Predictions of a model fitted to DFT for real and hypothetical materials.

At the ML-HSE06 level, Ba$_{7}$I$_{2}$F$_{12}$ (P-6) shows an electronic permittivity of 2.76.

According to ML-r2SCAN, SiAsSe (C2/m) has an electronic permittivity by r2SCAN of 7.59.

At the ML-r²SCANh level, Ca3SnS4 (Cm) shows an electronic permittivity of 6.52.

According to ML-r2SCAN, Ca$_{2}$ZnS$_{3}$ (Cmc2$_{1}$) has an electronic permittivity of 4.29.

At the ML-HSE06 level, praseodymium oxide chloride (P4/nmm) shows an electronic permittivity of 3.90.

According to ML-r2SCAN, tetragonal Sr3CdON2 (No. 123) has an electronic permittivity of 5.46.

According to ML-r2SCAN, Y$_{4}$SiCO$_{10}$ (Cmcm) has an electronic permittivity of 3.52.

According to ML-r2SCAN, Ti$_{2}$Sn$_{12}$Bi$_{2}$S$_{17}$O$_{5}$ (P2$_{1}$) has an electronic permittivity by r2SCAN of 9.4.